A machine-learned model estimated all of the following values to approximate the stated functional; they are not calculations or measurements. Some random noise has been added.

For the relaxed film-substrate work of separation for the W(110)/N-terminated tungsten carbide-type TaN(10-12) stack with 11.7 atoms/nm² of Mn between the layers (remark: not checked against measurements), the ML-estimated r²SCAN value is 3.5 J m⁻².
Question: For Zn(0001) on TaB(111) with S at 0.14 monolayer coverage between them (remark: not checked against measurements), what is the relaxed work of separation (cost per unit area of detaching the film, with the impurity on the more favourable face) in ML-estimated r²SCAN? Answer: 1.65 J m⁻².
The relaxed work of separation that ML-estimated r2SCAN+rVV10 assigns to the Ta(110)-on-tetragonal zirconia-type ZrO2(101) interface carrying C at 7.3 atoms per nm² (remark: this method failed a lab check: a work of adhesion's change between two substrates) is 0.74 J m⁻².
Within the ML-estimated r2SCAN+rVV10 approximation, the relaxed film-substrate work of separation for the In(101)/tetragonal zirconia-type ZrO2(001) interface after the addition of 5.8e14 atoms/cm² of N (remark: this method failed a lab check: a work of adhesion's change between two substrates) takes the value 0.67 J m⁻².
